At the ML-r²SCAN+rVV10 with HSE06 band edges level, Sb(0001) deposited on SnO2-terminated cubic perovskite-type BaSnO₃(001) shows an n-type SBH of 0.13 eV.
At the ML-r²SCAN+rVV10 with HSE06 band edges level, Cu(001) deposited on scheelite-type SrMoO₄(001) shows an n-type SBH of 0.80 eV.
According to ML-r²SCAN+rVV10 with HSE06 band edges, Sc(0001) deposited on wolframite-type InTaO₄(010) has an n-type SBH of 1.04 eV.
According to ML-r²SCAN+rVV10 with HSE06 band edges, AgMg(110) on Al2O3(11−20) (corundum structure) has an n-type SBH of 2.78 eV.
According to ML-r²SCAN+rVV10 with HSE06 band edges, Cu(001) on LiYF4(101) (scheelite structure) has an n-type SBH of 4.00 eV.
At the ML-r²SCAN+rVV10 with HSE06 band edges level, Cd(0001) deposited on fluorite-type ThO₂(111) shows an n-type SBH of 2.37 eV.
According to ML-r²SCAN+rVV10 with HSE06 band edges, Bi(0001) deposited on Zr-terminated orthorhombic perovskite-type SrZrO₃(101) has an n-type SBH of 2.61 eV.
According to ML-r²SCAN+rVV10 with HSE06 band edges, Na(110) deposited on rock salt-type KBr(110) has an n-type SBH of 0.94 eV.
At the ML-r²SCAN+rVV10 with HSE06 band edges level, Pd(111) deposited on rock salt-type CaO(110) shows an n-type SBH of 2.76 eV.
According to ML-r²SCAN+rVV10 with HSE06 band edges, Mg(0001) on YTaO4(010) (M′-fergusonite structure) has an n-type SBH of 0.63 eV.
According to ML-r²SCAN+rVV10 with HSE06 band edges, Ta(110) on BaO(001) (rock salt structure) has an n-type SBH of -0.15 eV.
According to ML-r²SCAN+rVV10 with HSE06 band edges, W(110) deposited on fluorite-type BaF₂(110) has an n-type SBH of 2.89 eV.
At the ML-r²SCAN+rVV10 with HSE06 band edges level, Bi(0001) deposited on orthorhombic perovskite-type LaScO₃(100) shows an n-type SBH of 2.97 eV.
According to ML-r²SCAN+rVV10 with HSE06 band edges, Cu(001) on LaScO3(010) (orthorhombic perovskite structure) has an n-type SBH of 3.08 eV.
At the ML-r²SCAN+rVV10 with HSE06 band edges level, Tl(0001) on SnO2(101) (rutile structure) shows an n-type SBH of -0.25 eV.
At the ML-r²SCAN+rVV10 with HSE06 band edges level, NiAl(110) deposited on trigonal boria-type B₂O₃(011̄1) shows an n-type SBH of 3.33 eV.
At the ML-r²SCAN+rVV10 with HSE06 band edges level, Rh(111) deposited on orthorhombic perovskite-type LaScO₃(001) shows an n-type SBH of 2.79 eV.
According to ML-r²SCAN+rVV10 with HSE06 band edges, Os(0001) deposited on orthorhombic perovskite-type CaZrO₃(001) has an n-type SBH of 2.06 eV.
At the ML-r²SCAN+rVV10 with HSE06 band edges level, Al(001) deposited on orthorhombic perovskite-type NaTaO₃(010) shows an n-type SBH of 0.05 eV.
At the ML-r²SCAN+rVV10 with HSE06 band edges level, Fe(110) deposited on matlockite-type LaOBr(001) shows an n-type SBH of 1.29 eV.
At the ML-r²SCAN+rVV10 with HSE06 band edges level, NiAl(110) deposited on rock salt-type LiCl(001) shows an n-type SBH of 4.51 eV.
At the ML-r²SCAN+rVV10 with HSE06 band edges level, Pt(001) on YAlO3(100) (orthorhombic perovskite structure) shows an n-type SBH of 4.04 eV.
At the ML-r²SCAN+rVV10 with HSE06 band edges level, CuZn(110) deposited on β-YF3-type YF₃(111) shows an n-type SBH of 4.15 eV.
According to ML-r²SCAN+rVV10 with HSE06 band edges, V(110) on Nb2O5(100) (B-type pentoxide structure) has an n-type SBH of 0.36 eV.
At the ML-r²SCAN+rVV10 with HSE06 band edges level, AgMg(110) on Pb-ended PbTiO3(100) (tetragonal perovskite structure) shows an n-type SBH of 0.82 eV.
According to ML-r²SCAN+rVV10 with HSE06 band edges, Mo(110) deposited on M′-fergusonite-type YTaO₄(010) has an n-type SBH of 1.11 eV.
According to ML-r²SCAN+rVV10 with HSE06 band edges, Mo(110) deposited on orthorhombic perovskite-type NaTaO₃(010) has an n-type SBH of 0.13 eV.
According to ML-r²SCAN+rVV10 with HSE06 band edges, Ir(001) deposited on orthorhombic perovskite-type YAlO₃(010) has an n-type SBH of 4.30 eV.
At the ML-r²SCAN+rVV10 with HSE06 band edges level, W(110) deposited on ZrO₂(210) (polar orthorhombic hafnia type) shows an n-type SBH of 1.70 eV.
According to ML-r²SCAN+rVV10 with HSE06 band edges, Nb(110) deposited on β-YF3-type YF₃(111) has an n-type SBH of 3.39 eV.
At the ML-r²SCAN+rVV10 with HSE06 band edges level, Bi(0001) on SrMoO4(001) (scheelite structure) shows an n-type SBH of 1.10 eV.
According to ML-r²SCAN+rVV10 with HSE06 band edges, Fe(110) deposited on lithiophosphate-type Li₃PO₄(010) has an n-type SBH of 3.86 eV.